Values estimated by a neural network for known or invented materials (not simulated directly)

formula; space group; functional; electronic part of the relative permittivity (ε_el)
trigonal KSrMoF6; P-31c; ML-HSE06 hybrid DFT; 1.98
trigonal KNaSO4; P31c; ML-HSE06 hybrid DFT; 2.12
ZnCd3Ge4P8; Cc; ML-HSEsol; 10.1
monoclinic ZnCa2V2O8; P2_1/c; ML-HSE06 hybrid DFT; 3.49